Output of a DFT surrogate (not first-principles results)

We ran ML-DFT-PBEsol on cubic yttrium thorium arsenide (YTh₃As₄) (space group Pm3̄m) and found that its formation energy is -1.4 eV per atom.